ML-r2SCAN+rVV10 predicts that NaUBr6 (P-31c) has a maximum on-site magnetic moment of 1.14 μ_B.
ML-r2SCAN shifted to the HSE06 gap predicts that SnTi2O6 (C2/m) has a birefringence value (Δn) at λ = 589 nm of 0.165.
ML-r2SCAN predicts that Mg3Al2Sn2Ge5Au6 (P-62m) has an ε1 at 633 nm of -5.9.
ML-r2SCAN predicts that SmNi12B6 (Cmc21) has a mean imaginary part of the interband dielectric function from 800 to 2500 nm of 48.3.
ML-r2SCAN predicts that PoMn4Si2 (Cmmm) has an elastic modulus c13 of 27 GPa.
ML-r2SCAN predicts that Ag6IrP12 (R-3) has a spin polarization of the current of 0 %.
ML-r2SCAN gives V4CuGe2 (R-3m) a width of the photon-energy range with hyperbolic dispersion of 0.000 eV.
ML-r2SCAN+rVV10 shifted to the HSE06 gap gives PrAg3Se3 (P-31m) a 589 nm absorption coefficient due to k-conserving transitions of 4.3 per μm.
ML-r2SCAN predicts that In4TiRh5 (P4/mmm) has a reflectance at 450 nm of 46.7 %.
ML-r2SCAN predicts that Ca3La3(BS3)5 (P63mc) has an electron density-of-states effective mass of 7.1 m_0.
ML-r2SCAN predicts that MgPd3B (Pm-3m) has an interband contribution to ε2 at 1.5 eV of 20.8.
ML-HSE06 predicts that Ca8Ge4H12S3O3 (P-1) has an estimated smallest direct band-gap energy Eg,dir of 2.50 eV.
ML-r2SCAN predicts that PtRu5Al6 (Immm) has a modulus of elasticity in tension of 311 GPa.
ML-r2SCAN gives Hf7IrO16 (P1) a longitudinal e_max of 1.45 C m⁻².
ML-r2SCAN+rVV10 gives Na2S5(110) deposited on Cu2CdGeSe4(001) an interface dipole Δ of -0.97 eV.
ML-r2SCAN with spin–orbit coupling gives Na2KHfOF5 (I4mm) a magnitude of the conduction-band spin splitting of 0.0 meV.